Rough figures, taken from calculations and perturbed at random

{"formula": "beta-gallium oxide", "case": "Fe_{Ga}-Si_{Ga} complex", "xc": "approximate HSE", "binding energy Eb for Fe_{Ga}^{-} + Si_{Ga}^{+} ⇌ (Fe_{Ga}-Si_{Ga})^{0} (positive means attraction) [eV]": 0.28}
{"formula": "hexagonal lanthanum oxide", "case": "Hf_{La}-N_{O} complex", "xc": "approximate HSE", "binding energy Eb for Hf_{La}^{-} + N_{O}^{-} ⇌ (Hf_{La}-N_{O})^{2-} (positive means attraction) [eV]": 0.48}
{"formula": "zinc-blende Si0.5Ge0.5", "case": "B_{Ge}-V_{Ge} complex, ordered arrangement of the alloy atoms", "xc": "approximate HSE", "remark": "B_Ge–v_Ge(+1) can rearrange into a lower defect; B_Ge–v_Ge(0) can rearrange into a lower defect; at or just beyond a band edge in HSE06", "charge-state transition level (+/0) under the CBM [eV]": 1.55}
{"formula": "α-alumina", "sg": "R-3c", "case": "Hf_{Al}-Zn_{Al} complex", "xc": "approximate HSE", "charge-state transition level (+/0) referenced to the VBM [eV]": 0.66}
{"formula": "diamond cubic silicon", "sg": "Fd-3m", "case": "In_{Si}-V_{Si} complex", "xc": "approximate HSE", "charge-state transition level (−/2−) referenced to the VBM [eV]": 1.36}
{"formula": "monoclinic ZrO2", "sg": "P21/c", "case": "Cl on O's site next to a vacancy of Zr", "xc": "approximate HSE", "remark": "Cl_O–v_Zr(0) can rearrange into a lower defect; the host may rearrange around Cl_O–v_Zr(0); Cl_O–v_Zr can rearrange into a lower defect; the host may rearrange around v_Zr(0); v_Zr can rearrange into a lower defect", "binding energy Eb for neutral defects (positive means attraction) [eV]": 5.28}
{"formula": "hafnium oxide", "sg": "Pca21", "case": "Al_{Hf}-Ta_{Hf} complex", "xc": "approximate HSE", "remark": "the host may rearrange around Al_Hf(+1)", "binding energy Eb for Fermi level at the host's own trapped hole's level (positive means attraction) [eV]": 0.39}
{"formula": "wurtzite gallium nitride", "case": "In_{Ga}-H_{i} complex", "xc": "approximate HSE", "binding energy Eb for In_{Ga}^{0} + H_{i}^{-} ⇌ (In_{Ga}-H_{i})^{-} (positive means attraction) [eV]": 0.4}
{"formula": "α-quartz GeO2", "sg": "P3121", "case": "Al on Ge's site next to a vacancy of O", "xc": "approximate HSE", "remark": "a lower state of Al_Ge–v_O(+2) may be missing", "binding energy Eb for Al_{Ge}^{0} + V_{O}^{2+} ⇌ (Al_{Ge}-V_{O})^{2+} (positive means attraction) [eV]": 1.45}
{"formula": "2H-molybdenum disulfide", "sg": "P63/mmc", "case": "Nb_{Mo}-V_{S} complex", "xc": "approximate HSE", "binding energy Eb for Nb_{Mo}^{-} + V_{S}^{-} ⇌ (Nb_{Mo}-V_{S})^{2-} (positive means attraction) [eV]": -0.41}
{"formula": "tetragonal strontium titanate", "sg": "I4/mcm", "case": "Na_{Sr}-H_{i} complex", "xc": "approximate HSE", "remark": "sensitive to the host's soft mode; the perfect host can distort, which the reference lacks", "binding energy Eb for Na_{Sr}^{-} + H_{i}^{+} ⇌ (Na_{Sr}-H_{i})^{0} (positive means attraction) [eV]": -0.02}
{"formula": "IGZO", "sg": "P2/m", "case": "Mg_{Zn}-Sn_{Ga} complex, ordered arrangement of the alloy atoms", "xc": "approximate HSE", "binding energy Eb for neutral defects (positive means attraction) [eV]": -0.04}
{"formula": "alpha-germanium", "case": "C_{Ge}-Si_{Ge} complex", "xc": "approximate HSE", "binding energy Eb for neutral defects (positive means attraction) [eV]": 0.16}
{"formula": "rock-salt magnesium oxide", "case": "Ga_{Mg}-Li_{Mg} complex", "xc": "approximate HSE", "binding energy Eb for Ga_{Mg}^{+} + Li_{Mg}^{-} ⇌ (Ga_{Mg}-Li_{Mg})^{0} (positive means attraction) [eV]": 0.32}
{"formula": "HfZrO4", "sg": "Pc", "case": "Ta on Hf's site next to interstitial O, an ordered alloy", "xc": "approximate HSE", "remark": "the host may rearrange around Ta_Hf–O_i(+3); the host may rearrange around O_i(+2)", "binding energy Eb for Fermi level at the host's own trapped hole's level (positive means attraction) [eV]": -0.9}
{"formula": "carbon", "sg": "Fd-3m", "case": "Be_{C}-C_{i} complex", "xc": "approximate HSE", "remark": "Be_C–C_i(0) has rearranged away from the named sites", "binding energy Eb for neutral defects (positive means attraction) [eV]": 6.29}
{"formula": "4H-silicon carbide", "sg": "P63mc", "case": "As_{Si}-V_{Si} complex", "xc": "approximate HSE", "remark": "As_Si–v_Si(0) can rearrange into a lower defect; As_Si–v_Si can rearrange into a lower defect; v_Si can rearrange into a lower defect", "binding energy Eb for neutral defects (positive means attraction) [eV]": 1.75}
{"formula": "wurtzite aluminum nitride", "sg": "P63mc", "case": "Ge_{Al}-N_{i} complex", "xc": "approximate HSE", "binding energy Eb for Ge_{Al}^{-} + N_{i}^{-} ⇌ (Ge_{Al}-N_{i})^{2-} (positive means attraction) [eV]": 1.48}
{"formula": "zinc-blende boron nitride", "case": "diffusion of interstitial nickel, charge state +2, unpaired electrons: 2", "xc": "approximate HSE", "migration barrier in all three dimensions [eV]": 1.94}
{"formula": "beta-silicon nitride", "sg": "P63/m", "case": "Al_{Si}-Ti_{Si} complex", "xc": "approximate HSE", "binding energy Eb for EF = Ev + Eg/2 (positive means attraction) [eV]": 0.39}
{"formula": "wurtzite zinc oxide", "case": "In_{Zn}-H_{i} complex", "xc": "approximate HSE", "binding energy Eb for In_{Zn}^{+} + H_{i}^{+} ⇌ (In_{Zn}-H_{i})^{2+} (positive means attraction) [eV]": -0.45}
{"formula": "fcc gold", "case": "V_{Au}-mediated Ag_{Au} diffusion", "xc": "approximate r²SCAN", "migration barrier in all three dimensions [eV]": 0.58}
{"formula": "zircon-type hafnium silicate", "case": "diffusion of interstitial ruthenium, charge state +2", "xc": "approximate r²SCAN", "remark": "At the highest saddle the closed shell isn't the lowest electronic state; If the spin changes on the way, to 2 unpaired electrons, the barrier in r2SCAN could be as low as 1.84 eV; If the spin changes on the way, to 2 unpaired electrons, the barrier in HSE06 could be as low as 1.96 eV", "barrier to migration in the [0 0 1] direction [eV]": 2.03}
{"formula": "alpha-quartz silica", "sg": "P3221", "case": "Al_{Si}-C_{O} complex", "xc": "approximate HSE", "remark": "Al_Si–C_O(-1) is lower with its parts further apart", "binding energy Eb for Al_{Si}^{-} + C_{O}^{0} ⇌ (Al_{Si}-C_{O})^{-} (positive means attraction) [eV]": -0.6}